Machine-learning estimates, not calculations

At the surrogate HSE06 level, Mg substituting for Al directly beside a single Fe atom replacing Al in wurtzite AlN (remark: shallow levels aren't counted) shows a transition level above valence band (-1/-2) of 3.98 eV.